Machine-learning estimates, not calculations

When Fd-3m YPt2(110) on P21/c Pt5Se4(001) is calculated with ML-estimated r²SCAN+rVV10, the separation work is 1.98 J m⁻².

We ran ML-estimated r²SCAN+rVV10 on cubic CdS(111)A on a cubic GaAs(111)A substrate and found that its separation work is 0.88 J m⁻².

We ran ML-estimated r²SCAN+rVV10 on tetragonal MoO₂(100) on a rhombohedral CaCO₃(10-14) substrate (remark: this method failed a lab check: work of separation) and found that its separation work is 0.81 J m⁻².

We ran ML-estimated r²SCAN+rVV10 on the Y₂SiO₅(−111)/NiAl(110) interface (remark: this method failed a lab check: a work of adhesion's change between two substrates) and found that its ideal work of separation (W_sep) is 1.32 J m⁻².

We ran ML-estimated r²SCAN+rVV10 on tetragonal NbP(001) on a tetragonal BaHI(001) substrate (remark: this method failed a lab check: work of separation) and found that its separation work is 1.05 J m⁻².

When tetragonal Mo₂N(100) on a chalcopyrite MgGeP₂(001) substrate is calculated with ML-estimated r²SCAN+rVV10 (remark: this method failed a lab check: work of separation), the separation work is 2.5 J m⁻².

When Fm-3m Rh(111) on Fm-3m GdSb(100) is calculated with ML-estimated r²SCAN+rVV10, the separation work is 3.08 J m⁻².

When cubic RuAl(110) on a cubic CsF(100) substrate is calculated with ML-estimated r²SCAN+rVV10 (remark: this method failed a lab check: work of separation), the separation work is 0.48 J m⁻².

We ran ML-estimated r²SCAN+rVV10 on Fm-3m NbC(100) on Fd-3m YPt2(110) and found that its separation work is 2.68 J m⁻².

We ran ML-estimated r²SCAN+rVV10 on orthorhombic V₃B₄(110) on an orthorhombic LaRh(010) substrate and found that its separation work is 2.46 J m⁻².

We ran ML-estimated r²SCAN+rVV10 on cubic LaSn₃(100) on an orthorhombic TiP₂S₆(110) substrate (remark: this method failed a lab check: work of separation) and found that its separation work is 1.22 J m⁻².

When cubic NiMnSb(110) on a tetragonal PaAs₂(001) substrate is calculated with ML-estimated r²SCAN+rVV10, the separation work is 1.76 J m⁻².

We ran ML-estimated r²SCAN+rVV10 on cubic Laves phase LuIr₂(100) on an orthorhombic NiSi(001) substrate and found that its separation work is 4.59 J m⁻².

When P6222 NbSi2(10-10) on I4/mmm Sr4P2O(001) is calculated with ML-estimated r²SCAN+rVV10 (remark: this method failed a lab check: work of separation), the separation work is 1.76 J m⁻².

We ran ML-estimated r²SCAN+rVV10 on tetragonal HgI₂(001) on a cubic GaAs(100) substrate and found that its separation work is 0.25 J m⁻².

We ran ML-estimated r²SCAN+rVV10 on orthorhombic CuSe₂(010) on a trigonal SiO₂(10-10) substrate (remark: this method failed a lab check: work of separation) and found that its separation work is 1.27 J m⁻².

When P63/mmc Ti(10-11) on Immm Rb2PtS2(011) is calculated with ML-estimated r²SCAN+rVV10 (remark: this method failed a lab check: work of separation), the separation work is 1.2 J m⁻².

When Pm-3m Cu3Au(111) on I41/amd TaBO4(110) is calculated with ML-estimated r²SCAN+rVV10 (remark: this method failed a lab check: work of separation), the separation work is 1.09 J m⁻².

We ran ML-estimated r²SCAN+rVV10 on cubic LaRu₂(111) on a tetragonal Ba₄Sb₂O(101) substrate (remark: this method failed a lab check: work of separation) and found that its separation work is 1.37 J m⁻².

We ran ML-estimated r²SCAN+rVV10 on P63/mmc Pt2B(0001) on P4/nmm ZrSiS(001) and found that its separation work is 1.74 J m⁻².

We ran ML-estimated r²SCAN+rVV10 on 3C-Ag(111) on a C49 ZrSi₂(010) substrate and found that its separation work is 2.39 J m⁻².

When CaCu5-type YCo₅(11-21) on a hexagonal Zr(10-11) substrate is calculated with ML-estimated r²SCAN+rVV10, the separation work is 4.22 J m⁻².

When P-3m1 Ba5Nb4O15(0001) on Fm-3m Li2O(111) is calculated with ML-estimated r²SCAN+rVV10, the separation work is 0.71 J m⁻².

We ran ML-estimated r²SCAN+rVV10 on Pm-3m Ba3SnO(110) on F-43m BeTe(110) (remark: this method failed a lab check: work of separation) and found that its separation work is 0.63 J m⁻².

We ran ML-estimated r²SCAN+rVV10 on cubic V₃Sb(100) on a cubic V₃Ge(100) substrate and found that its separation work is 4.75 J m⁻².

We ran ML-estimated r²SCAN+rVV10 on cubic NbC(100) on a tetragonal Ta₃B₂(110) substrate and found that its separation work is 4.12 J m⁻².

We ran ML-estimated r²SCAN+rVV10 on P42/mnm MoO2(001) on Pm-3n Mo3Ga(111) and found that its separation work is 3.41 J m⁻².

When Pm-3n Mo3Ga(100) on P63/mmc Zr2InN(10-10) is calculated with ML-estimated r²SCAN+rVV10, the separation work is 2.7 J m⁻².

When tetragonal MoO₂(101) on a tetragonal Ta₂B(101) substrate is calculated with ML-estimated r²SCAN+rVV10, the separation work is 4.02 J m⁻².

When α-Co₂Si(101) on an orthorhombic Ag₂BaSnS₄(100) substrate is calculated with ML-estimated r²SCAN+rVV10 (remark: this method failed a lab check: work of separation), the separation work is 2.06 J m⁻².

When the Ta-terminated tungsten carbide-structured TaN(10−11)/Pt₃Sn(111) interface is calculated with ML-estimated r²SCAN+rVV10 (remark: this method has passed no lab check, and failed one on pairs that react), the ideal work of separation (W_sep) is 4.35 J m⁻².

When cubic CaO(100) on a cubic Cs₂PbCl₆(100) substrate is calculated with ML-estimated r²SCAN+rVV10, the separation work is 0.2 J m⁻².